Properties predicted by machine learning

When the Au-Zn-Ga compound Au2Zn3Ga [Pmc2_1] is calculated with ML-r²SCAN, the interband contribution to ε2 at 0.5 eV is 129.
We ran ML-r²SCAN on the Y-In-Ga compound YInGa [Imma] and found that its interband contribution to ε2 at 0.5 eV is 31.
We ran ML-r²SCAN on CeAl4V4Ga4Pd [I4/mmm] and found that its interband contribution to ε2 at 0.5 eV is 51.
We ran ML-r²SCAN+rVV10 on samarium palladium antimonide (Sm4Pd3Sb8) [I4/mmm] and found that its interband contribution to ε2 at 0.5 eV is 88.
When the Nb-Mn-Pd compound Nb6MnPd [Pm-3] is calculated with ML-r²SCAN, the interband contribution to ε2 at 0.5 eV is 129.
We ran ML-r²SCAN on the Sc-Pt-Be compound ScPt3Be2 [P6/mmm] and found that its interband contribution to ε2 at 0.5 eV is 39.
We ran ML-r²SCAN on lanthanum iridium rhodium boride (LaIrRh2B) [P4/mmm] and found that its interband contribution to ε2 at 0.5 eV is 14.
When Sr2MgPt3Sb4 [P-4m2] is calculated with ML-r²SCAN, the interband contribution to ε2 at 0.5 eV is 48.
When the Ir-Ag-In compound Ir2AgIn2 [P4/mbm] is calculated with ML-r²SCAN, the interband contribution to ε2 at 0.5 eV is 46.
We ran ML-r²SCAN on magnesium manganese gallium nitride (MgMn4GaN2) [P-6m2] and found that its interband contribution to ε2 at 0.5 eV is 48.
We ran ML-r²SCAN on SrGe6In6 [Immm] and found that its interband contribution to ε2 at 0.5 eV is 101.
We ran ML-r²SCAN on InCr3Pt4 [I4/mmm] and found that its interband contribution to ε2 at 0.5 eV is 70.
When CuTa4Te4Se4 [F-43m] is calculated with ML-r²SCAN, the interband contribution to ε2 at 0.5 eV is 19.
When tungsten zinc magnesium germanide (WZnMg2Ge) [Imm2] is calculated with ML-r²SCAN, the interband contribution to ε2 at 0.5 eV is 19.
When the Ba-Mg-Au compound BaMgAu [Pnma] is calculated with ML-r²SCAN, the interband contribution to ε2 at 0.5 eV is 63.
When Sr2Au7Sc2 [C2/m] is calculated with ML-r²SCAN, the interband contribution to ε2 at 0.5 eV is 66.